Estimates, from a fitted model

# ML-estimated band gap [eV]
WNa<sub>5</sub>O<sub>4</sub>N: 3.27
Rb<sub>2</sub>SrC<sub>2</sub>O<sub>4</sub>: 4.77
CsPbI<sub>0.3</sub>Br<sub>2.7</sub>: 2.30
Rb0.85K0.15I: 5.64
HoBSb<sub>2</sub>O<sub>8</sub>: 3.57
Ce4FeAs2S10: 1.45
Si<sub>8</sub>H<sub>5</sub>PtS<sub>5</sub>: 1.96
In<sub>9</sub>AgTe<sub>13.99</sub>S<sub>0.01</sub>: 0.74
HoSb0.25As0.75O4: 4.99
HfCoBi intermetallic: 0.66
barium neodymium tantalum selenide (Ba<sub>2</sub>NdTaSe<sub>6</sub>): 1.17
lanthanum indium sulfide (LaInS<sub>3</sub>): 1.60
BiI<sub>0.23</sub>Br<sub>0.77</sub>: 0.22
Cs2ZnGe3O8 (space group P2_1/c): 4.89
Y3Tm2H15: 2.46
YB<sub>0.9</sub>In<sub>0.1</sub>O<sub>3</sub>: 5.90
sodium lutetium platinum selenide (Na<sub>7</sub>Lu<sub>3</sub>Pt<sub>2</sub>Se<sub>10</sub>): 1.50
GeSb0.97As0.03: 0.56
Be<sub>1.5</sub>Cu<sub>0.5</sub>SiO<sub>4</sub>: 4.03
lanthanum thallium copper selenide (La<sub>2</sub>TlCuSe<sub>4</sub>): 1.68
rubidium calcium aluminum oxide (RbCaAl<sub>3</sub>O<sub>6</sub>): 6.47
bismuth lanthanum selenide (Bi<sub>0.5</sub>La<sub>1.5</sub>Se<sub>3</sub>): 0.84
K<sub>1.96</sub>Cs<sub>0.04</sub>SeBr<sub>6</sub> (space group Fm-3m): 2.05
ZnPO<sub>4</sub>: 5.90
K<sub>2</sub>Zr<sub>0.2</sub>Te<sub>0.8</sub>F<sub>6</sub>: 5.04
ScPtSb<sub>0.99</sub>Ge<sub>0.01</sub> (space group F-43m): 0.62
BiSbSe<sub>2</sub>O: 0.69
lithium mercury selenide (Li<sub>2</sub>Hg<sub>3</sub>Se<sub>4</sub>): 1.22
In<sub>2</sub>Sn<sub>0.15</sub>Ge<sub>0.85</sub>Te<sub>3</sub>: 0.76
copper indium gallium telluride (Cu<sub>0.78</sub>In<sub>0.6</sub>Ga<sub>0.4</sub>Te<sub>2</sub>): 1.05
ZnBa<sub>2</sub>TeS<sub>6</sub>: 2.30
silver indium aluminum selenide (AgIn<sub>0.08</sub>Al<sub>0.92</sub>Se<sub>2</sub>): 2.50